- tetragonal Ag2CdSiS4 in I-42m, antisite sulfur on the silicon sublattice (S_Si), in the growth environment that most promotes this defect: ML-r2SCAN+rVV10 with HSE06 band edges (remark: further charges may be stable) formation energy with Fermi level at valence band top (charge +2) 1.6 eV
- orthorhombic MgHg2Te3 in Imm2, platinum incorporated on the magnesium sublattice (Pt_Mg), in the growth environment that most promotes this defect: ML-r2SCAN+rVV10 with HSE06 band edges (remark: further charges may be stable) formation energy with Fermi level at valence band top (charge +2) 1.2 eV
- triclinic In4Sn3O12 in P1, magnesium incorporated on the indium sublattice (Mg_In), in the growth environment that most promotes this defect: ML-r2SCAN with HSE06 band edges (remark: further charges may be stable) formation energy with Fermi level at valence band top (charge +2) 0.1 eV
- monoclinic Ir4TiO8 in C2/m, native oxygen interstitial (O_i), in the growth environment that most promotes this defect: ML-r2SCAN with HSE06 band edges (remark: further charges may be stable) formation energy with Fermi level at valence band top (charge +2) 2.1 eV
- monoclinic strontium metaniobate in P21/c, manganese incorporated on the niobium sublattice (Mn_Nb), in the growth environment that most promotes this defect: ML-r2SCAN with HSE06 band edges (remark: further charges may be stable) formation energy with Fermi level at valence band top (charge +2) -0.7 eV
- monoclinic ZnZrNb2O8 in P2, nickel incorporated on the zinc sublattice (Ni_Zn), in the growth environment that most promotes this defect: ML-r2SCAN with HSE06 band edges (remark: further charges may be stable) formation energy with Fermi level at valence band top (charge +2) -2.9 eV
- orthorhombic Ba2RaO3 in Immm, antisite barium on the radium sublattice (Ba_Ra), in the growth environment that most promotes this defect: ML-r2SCAN with HSE06 band edges (remark: further charges may be stable) formation energy with Fermi level at valence band top (charge +2) 0.5 eV
- trigonal MgAl2C2 in P-3m1, nickel incorporated on the magnesium sublattice (Ni_Mg), in the growth environment that most promotes this defect: ML-r2SCAN with HSE06 band edges (remark: further charges may be stable) formation energy with Fermi level at valence band top (charge +2) 2.0 eV
- tetragonal MgZn3Te4 in I-42m, antisite tellurium on the zinc sublattice (Te_Zn), in the growth environment that most promotes this defect: ML-r2SCAN+rVV10 with HSE06 band edges (remark: further charges may be stable) formation energy with Fermi level at valence band top (charge +2) 1.0 eV
- orthorhombic KNaTe in Pnma, niobium incorporated on the tellurium sublattice (Nb_Te), in the growth environment that most promotes this defect: ML-r2SCAN+rVV10 with HSE06 band edges (remark: further charges may be stable) formation energy with Fermi level at valence band top (charge +2) 0.7 eV
- orthorhombic BeAl2SiN4 in Pmn21, native beryllium interstitial (Be_i), in the growth environment that most promotes this defect: ML-r2SCAN with HSE06 band edges (remark: further charges may be stable) formation energy with Fermi level at valence band top (charge +2) -3.3 eV
- monoclinic CsAlSeS in Cc, cesium-site vacancy (V_Cs), in the growth environment that most promotes this defect: ML-r2SCAN with HSE06 band edges (remark: further charges may be stable) formation energy with Fermi level at valence band top (charge +2) 1.2 eV